{"formula": "Ba4 N4 Ti1", "sg": "P-1, #2", "case": "(01-1) face, from the bulk band edges", "xc": "ML-r2SCAN meta-GGA", "E_vac − E_VBM [eV]": 1.72}
{"formula": "BaCaGa4O8", "sg": "Imm2", "case": "(110) surface, from the bulk band edges", "xc": "ML-r2SCAN meta-GGA", "E_vac − E_VBM [eV]": 6.97}
{"formula": "N4 Ti1 Zr2", "sg": "Fd-3m, #227", "case": "(211) face, from the bulk band edges", "xc": "ML-r2SCAN meta-GGA", "E_vac − E_VBM [eV]": 4.19}
{"formula": "P4 Sr3 Y2", "sg": "P-1, #2", "case": "(001) face, from the bulk band edges", "xc": "ML-HSE06 hybrid DFT", "E_vac − E_VBM [eV]": 2.97}